Rough figures, taken from calculations and perturbed at random.

The approximate HSE06 prediction for the transition level below conduction band (+2/-1) of the (C_P + Zn_In) complex in InP (indium phosphide) (remark: C_P–Zn_In(+2) can rearrange into a lower defect; the host may rearrange around C_P–Zn_In(+2)) is about 0.85 eV.
Density functional theory with approximate HSE06 puts the transition level below conduction band (+1/-1) for the (Li_Ga + Va_N) complex in GaN (gallium nitride) at about 1.7 eV.
For the transition level below conduction band (+2/0) for the (Va_O + Va_Zr) complex in ZrSiO4 (zirconium silicate) (I41/amd) (remark: the host may rearrange around v_O–v_Zr(+2); v_O–v_Zr(+2) may not be converged), the approximate HSE06 value is about 4.72 eV.
For the transition level below conduction band (+1/0) of the (C_O + Zr_Al) complex in alpha-alumina, approximate HSE06 yields 4.66 eV.
For the (As_Ga + Te_As) complex in GaAs (gallium arsenide), the transition level below conduction band (+1/0) at the approximate HSE06 level of theory is 0.0 eV.
For the transition level below conduction band (-1/-3) of the (C_B + O_N) complex in BN (boron nitride) (F-43m) (remark: C_B–O_N(-3) has rearranged away from the named sites; some electrons of C_B–O_N(-3) may be the host's own), approximate HSE06 yields about 0.0 eV.
The table lists the approximate HSE06 transition level below conduction band (+6/+4) for the C_O defect in monoclinic hafnium oxide (P21/c) (remark: the host may rearrange around C_O(+6); C_O(+6) may not be converged) as 3.18 eV.
What does approximate HSE06 give for the transition level below conduction band (+1/0) of the (Sc_Hf + Sr_Hf) complex in o-hafnium oxide (Pca21) (remark: the host may rearrange around Sc_Hf–Sr_Hf(+1))? 5.1 eV.
When the (Mg_C + S_C) complex in cubic diamond (carbon) is treated with approximate HSE06, the transition level below conduction band (+2/+1) is about 4.95 eV.
The approximate HSE06 value of the transition level below conduction band (+1/-1) for the (Y_Hf + Va_O) complex in hafnon (hafnium silicate) is about 3.2 eV.
We consider the C_Si defect in alpha-quartz silica (remark: some electrons of C_Si(-2) may be the host's own; the host may rearrange around C_Si(-2)), for which the approximate HSE06 transition level below conduction band (0/-2) is 0.08 eV.
The transition level below conduction band (0/-1) that approximate HSE06 assigns to the (Ge_Al + S_N) complex in AlN (aluminum nitride) is about 0.24 eV.
If you need the transition level below conduction band (0/-2) for Ca on Zr's site next to Ge on Zr's site in monoclinic ZrO2 (P21/c) (remark: the host may rearrange around Ca_Zr–Ge_Zr(0)), approximate HSE06 gives 3.21 eV.
For Hf on In's site next to W on In's site in InGaZnO4 (P2/m, an ordered alloy) (remark: Hf_In–W_In(+4) may not be converged), approximate HSE06 gives the transition level below conduction band (+4/+3) as 1.24 eV.
Applied to the (Zn_Al + Va_N) complex in AlN (aluminum nitride), approximate HSE06 gives the transition level below conduction band (0/-1) as about 0.09 eV.
